Surrogate-model predictions

{"compound": "quartz (SiO2)", "space_group": "P3221", "system": "nearest-neighbour configuration of P occupying one O site and the Ag-on-Si substitution", "method": "surrogate HSE06", "remark": "shallow levels aren't counted", "+3/+2 ionization level above the VBM [eV]": 1.43}
{"compound": "β-Ga2O3", "space_group": "C2/m", "system": "Ag on the Ga sublattice directly beside the K_i defect", "method": "ML-HSE06", "remark": "shallow levels aren't counted", "+2/+1 thermodynamic level (from VBM) [eV]": 0.3}
{"compound": "polar orthorhombic HfO2", "system": "Si on the Hf sublattice next to the Sc-on-Hf substitution", "method": "surrogate HSE06", "binding energy (positive if they attract) (Sc_Hf(-1) + Si_Hf(+1) → Sc_Hf–Si_Hf(0)) [eV]": 0.35}
{"compound": "AlN", "system": "Ta_Al-V_Al pair [-1], wurtzite", "method": "ML-r2SCAN", "migration barrier [eV]": 2.94}
{"compound": "SiGe, ordered as zinc blende (the real alloy is random)", "system": "vacancy on the Ge sublattice next to S at a site normally held by Ge", "method": "surrogate HSE06", "remark": "shallow levels aren't counted", "transition level above valence band (-1/-2) [eV]": 1}
{"compound": "Hf0.5Zr0.5O2 in hafnia's polar orthorhombic form, with Hf and Zr in alternate (001) planes", "system": "Lu-on-Hf substitution as a nearest neighbour of C at a site normally held by Zr", "method": "surrogate HSE06", "binding energy (positive if they attract) (Fermi level at the host's own trapped hole's level) [eV]": 0.69}
{"compound": "bixbyite In2O3", "space_group": "Ia-3", "system": "complex of a vacancy on the oxygen site and interstitial copper", "method": "estimated HSE06", "remark": "shallow levels aren't counted", "ε(+3/+1) referenced to the valence band edge [eV]": 2.03}
{"compound": "α-Al2O3", "space_group": "R-3c", "system": "Si_Al substitutional defect immediately neighbouring the Cd_Al substitutional defect", "method": "ML-predicted HSE06", "binding energy with the Fermi level at the valence band's top [eV]": -0.13}
{"compound": "4H-SiC", "system": "N-on-Si substitution and substitutional Sb on the Si site side by side", "method": "estimated HSE06", "reaction energy gain for N_Si(0) + Sb_Si(+1) → N_Si–Sb_Si(+1) [eV]": 0.35}
{"compound": "monoclinic ZrO2", "system": "F_i interstitial next to an O_i interstitial", "method": "ML-estimated HSE06", "neutral-state association energy [eV]": 0.46}
{"compound": "cubic BN", "system": "nearest-neighbor pair of an O_N substitution and chlorine on the nitrogen site", "method": "ML-HSE06", "remark": "shallow levels aren't counted", "(+3/+1) level measured from the valence band maximum [eV]": 3.51}
{"compound": "bulk 2H-WSe2", "system": "complex of a Cd_W substitution and an extra, interstitial copper atom", "method": "ML-estimated HSE06", "binding energy for E_F pinned at mid-gap [eV]": 1.01}